Estimates, from a fitted model

# ML-estimated smallest direct gap [eV]; ML-estimated bulk modulus B [GPa]; ML-estimated atomic volume Ω [Å³ per atom]; ML-estimated band gap [eV]; ML-estimated thermal conductivity λ [W/(cm K)]
Na4NiMoRu2O10, 1.45 92 12.0 1.15 0.0234
YBi(PO4)2, 5.31 94 13.0 4.48 0.0222
Cs4MnSe4, 1.51 15.7 40 1.54 0.0058
BiS0.49Se0.51I, 1.44 23.4 31 1.35 0.0058
SrHoAgSe3 [Pnma], 2.37 52 25 2.17 0.0099
Y10Hg3Se18, 1.42 62 27 1.51 0.0118
RbCrSe2 [R3m], 1.86 49.7 24 1.36 0.0173
Zn1.9Au0.1Si, 1.13 85 16.7 1.01 0.157
Na4Zn(GeSe3)2 [C2], 2.63 29.2 25 2.46 0.0076
GeSe0.8S0.2, 1.26 37.4 22 1.25 0.0137
Nb0.15Hf0.85N0.5O1.5, 3.03 200 11.7 2.77 0.0255
SrIn2Ga2Se4S3, 2.83 37.5 26 2.63 0.0075
Sn0.891In0.109Te, 0.19 37.6 32 0.24 0.0155
CrSnTe3, 0.80 33.2 29 0.20 0.0120
ZrSeO, 2.70 125 16.8 2.30 0.0491
(CH3AsH3)3Bi2I9, 2.12 11.7 21 1.28 0.0102
K3Al3Bi4S12, 2.43 26.5 26 1.85 0.0076
Eu3BiS6, 1.21 64 24 1.32 0.0116
Cs2AgBiBr1.5I4.5, 2.06 19.3 42 1.99 0.00275
PSe5, 2.04 12.9 28 1.89 0.0138
B0.02C0.98, 5.56 388 6.1 4.46 8.5
CaWO4·2H2O, 5.47 45.0 10.7 4.58 0.0168
BaNa2Cu(PO4)2, 3.10 59 13.0 2.99 0.0229
Ni2SnO4, 3.04 189 10.8 2.93 0.111